Q: What does ML-r2SCAN+U and HSE06 give for V₁₆SnMg₃O₃₆ (I4, #79)?
A: The high-frequency relative permittivity is 4.36.

Q: What does ML-r2SCAN give for amorphous Hf36B53Al11 (remark: a learned potential made the glass; the modulus is about 15% above a fully relaxed glass's)?
A: The Young's modulus of elasticity is 215 GPa.

Q: What does ML-r2SCAN give for AuNiCa₄ (C2/c, #15)?
A: The predicted energy gap is 0.00 eV.

Q: What does ML-r2SCAN give for an amorphous SiO₂/HfO₂ gate stack with 50% Ac–50% La oxide dipole layer (remark: a learned potential made the glass; this method failed a lab check; the HfO2 is largely crystalline)?
A: The Vt shift is -0.630 V.

Task: estimate the ML-r2SCAN+rVV10 result for a Sb (0001) contact to ML PdS₂.
Answer: unrelaxed separation energy per unit area 0.30 J/m2

Q: What does ML-HSE06 + spin-orbit coupling give for Ga₀.₁₈₇₅In₀.₈₁₂₅As/InP₀.₂₅As₀.₇₅, (001) orientation, at the in-plane lattice constant of InP (remark: this method failed a lab check)?
A: The VBM of In₀.₈₁₂₅Ga₀.₁₈₇₅As relative to InAs₀.₇₅P₀.₂₅ is 0.07 eV.

Q: What does ML-r2SCAN+D3 give for a-S-As-Te (31 at.% As and 8 at.% Te, balance S) (remark: a learned potential made the glass)?
A: The ΔEf is -0.01 eV per atom.

Task: estimate the ML-HSE06 + spin-orbit coupling result for Zn0.5625Cd0.4375Se/AlSb on GaSb(110) (remark: this method failed a lab check).
Answer: CBM of AlSb relative to Zn₀.₅₆₂₅Cd₀.₄₃₇₅Se 1.19 eV

Q: What does ML-r2SCAN+rVV10 give for amorphous gallium tantalum oxide (Ta/(Ga+Ta) = 0.3) (remark: a learned potential made the glass)?
A: The Young's modulus of elasticity is 97 GPa.

Q: What does ML-BEEF-vdW, on RPBE's structures give for the (100) surface of LuScPt4 (F-43m)?
A: The C adsorption energy (BEEF-vdW) is 2.54 eV.

Q: What does ML-r2SCAN+rVV10 give for CdNi₂GeTe₄ (P4̄2m, #111)?
A: The formation energy from the elements is -0.14 eV per atom.

Task: estimate the ML-r2SCAN+rVV10 result for a-ZrSiON (34.2 at.% Zr, 4.2 at.% Si, 30.8 at.% O and 30.8 at.% N) (remark: a learned potential made the glass).
Answer: Young's modulus of elasticity 150 GPa

Q: What does ML-r2SCAN+rVV10 give for an Al (100) contact to ML α-In₂Se₃ (tetrahedral In down)?
A: The unrelaxed separation energy per unit area is 0.29 J/m2.

Q: What does ML-r2SCAN+rVV10 give for TiO₂ (100) [P4₂/mnm] covered by CaCl₂ (110) (remark: this method failed a lab check)?
A: The interfacial work of separation is 0.63 J/m2.

Q: What does ML-r2SCAN give for Sc4Pt2AgZn (P6/mmm)?
A: The bulk modulus is 111 GPa.

Q: What does an ML model of the study of a defect (r2SCAN, against HSE06's band edges) give for interstitial Li in ZnYAsS (P3m1, #156) (remark: further charges may be stable)?
A: The defect formation energy at mid-gap under the most favorable growth conditions is 0.41 eV.